Properties predicted by machine learning (not calculations)

[ML-r2SCAN meta-GGA] AgHgInTe3 [Cm]: r2SCAN electronic dielectric constant = 12
[ML-HSE06 hybrid DFT] As₃CaKO₉ [P6̄c2]: high-frequency dielectric constant = 2.5
[ML-r²SCAN+U and HSE06] copper lanthanum molybdenum oxide (CuLa₂MoO₆) [P2₁/c]: high-frequency dielectric constant = 5.7
[ML-r2SCAN meta-GGA] yttrium(III) fluoride [Cmcm]: high-frequency dielectric constant = 2.5